Rough figures, taken from calculations and perturbed at random.

Evaluating the complex binding energy for neutral pair from neutral constituents (isolated defects minus complex) for interstitial O next to interstitial O in hexagonal La2O3 (P-3m1) with approximate HSE06 gives -0.82 eV.
Within approximate HSE06, the complex binding energy for neutral pair from neutral constituents (isolated defects minus complex) for the Sc-Sr pair (Sc_Hf–Sr_Hf) in polar orthorhombic hafnium dioxide (Pca2₁) comes to about 1.10 eV.
Using approximate HSE06, we find that the complex binding energy for neutral pair from neutral constituents (isolated defects minus complex) for the B-F pair (B_Si–F_O) in low quartz (silicon dioxide) (remark: the host may rearrange around F_O(0)) is 6.8 eV.
For the F-In pair (F_N–In_Ga) in GaN (gallium(III) nitride), the complex binding energy for neutral pair from neutral constituents (isolated defects minus complex) expected from approximate HSE06 is 0.92 eV.
Question: For the Cd-N pair (Cd_Ga–N_P) in GaP (gallium(III) phosphide), what is the complex binding energy for neutral pair from neutral constituents (isolated defects minus complex) in approximate HSE06? Answer: 0.4 eV.
Method: approximate HSE06; property: complex binding energy for neutral pair from neutral constituents (isolated defects minus complex); structure: the I-vacancy pair (I_Te–Va_Cd) in CdTe (cadmium telluride); value: about 1.87 eV.
The table lists the approximate HSE06 complex binding energy for neutral pair from neutral constituents (isolated defects minus complex) for the Sr-Sr pair (Sr_Zr–Sr_Zr) in m-zirconium oxide (remark: the host may rearrange around Sr_Zr–Sr_Zr(0); the host may rearrange around Sr_Zr(0)) as about 1.00 eV.
Our approximate HSE06 estimate of the complex binding energy for neutral pair from neutral constituents (isolated defects minus complex) for Ge on Ga's site next to In on Ga's site in β-Ga2O3 (C2/m) is 0.2 eV.
The predicted complex binding energy for neutral pair from neutral constituents (isolated defects minus complex) for the In-vacancy pair (In_Si–Va_Si) in Si (silicon), using approximate HSE06, is about 2.52 eV.
With approximate HSE06, the complex binding energy for neutral pair from neutral constituents (isolated defects minus complex) for the Mg-O pair (Mg_Zn–Oᵢ) in InGaZnO₄ (IGZO) (P2/m, an ordered alloy) is about -0.06 eV.
The short answer is that the approximate HSE06 complex binding energy for neutral pair from neutral constituents (isolated defects minus complex) for W on Hf's site next to interstitial H in HfZrO4 (Pc, an ordered alloy) is 1.62 eV.
